Rough figures, taken from calculations and perturbed at random

Compound & System & Theory & Remark & Result \\
\hline
α-quartz SiO2 & F in place of one O atom next to S substituting for O & approximate HSE06 & F_O–S_O(+1) has rearranged away from the named sites; the host may rearrange around F_O–S_O(+2) & ε(+2/+1) measured down from the conduction band edge 7.38 eV \\
wurtzite ZnO & Ag on the Zn site paired with N in place of one O atom & approximate HSE06 & - & distance of the +3/+2 level below the conduction band 2.07 eV \\